Machine-learning estimates for possibly hypothetical materials

Pd₂Al₃Si₃ (space group P2₁/c, #14), interchange of one Al atom and one Si atom, charge: 0 / ML-DFT (r2SCAN) / energy to exchange two nearby atoms: 0.2 eV
MnIr₂Ga₂ (space group P3̄m1, #164), interchange of one Ir atom and one Mn atom, charge: 0 / ML-DFT (r2SCAN) / energy to exchange two nearby atoms: 0.9 eV